Estimates for ideal, clean interfaces

ML-r2SCAN+rVV10 run on Zn(0001) on SrF2(110) (fluorite structure) (remark: this method failed a lab check: a work of adhesion's change between two substrates) finished: work of separation (WoS) = 0.4 J m⁻²
ML-r2SCAN+rVV10 run on Sr(001) deposited on Nb2C(01−12) (anti-CdI2 type) (remark: this method has passed no lab check, and failed one on pairs that react) finished: work of separation (WoS) = 1.5 J m⁻²
ML-r2SCAN+rVV10 run on Au(111) covered by TiB2(0001) finished: work of interfacial separation = 4.7 J m⁻²
ML-r2SCAN+rVV10 run on Zr5Te4(110) covered by TaRu(101) finished: work of interfacial separation = 2 J m⁻²